Surrogate-model predictions for materials that may not exist (not first-principles results)

Calculations on FeRh₂IrO₈ (Cmmm, no. 65) with ML-r2SCAN+U yield a plasma frequency of 1.67 eV.
Calculations on the Cs vacancy (V_Cs) in RbCs₂BO₃ (Pmmn, no. 59) (in the growth environment that most promotes this defect) with ML-r2SCAN with HSE06 band edges (remark: further charges may be stable) yield a ΔHf (EF = E_VBM + Eg/2) of -0.12 eV.